ML-HSE06+SOC predicts that the Ga0.75Al0.25N–In0.3125Al0.1875Ga0.5N heterointerface, coherently strained to (0001)-oriented GaN (remark: this method failed a lab check) has an Ev(Al0.25Ga0.75N) - Ev(In0.3125Al0.1875Ga0.5N) of -0.39 eV.
ML-HSE06+SOC predicts that InAs0.875Sb0.125/In0.0625Al0.9375As on AlAs0.55Sb0.45(001) (remark: this method failed a lab check) has an Ev(InAs0.875Sb0.125) - Ev(In0.0625Al0.9375As) of 0.68 eV.
ML-HSE06+SOC gives the In0.625Ga0.375As0.875P0.125–Ga0.9375In0.0625As heterointerface, coherently strained to (001)-oriented InP (remark: this method failed a lab check) an Ev(In0.625Ga0.375As0.875P0.125) - Ev(In0.0625Ga0.9375As) of -0.18 eV.
ML-HSE06+SOC predicts that In0.6875Ga0.3125As/In0.3125Al0.375Ga0.3125As0.5Sb0.5 on InP(001) (remark: this method failed a lab check) has an Ev(In0.6875Ga0.3125As) - Ev(In0.3125Al0.375Ga0.3125As0.5Sb0.5) of -0.30 eV.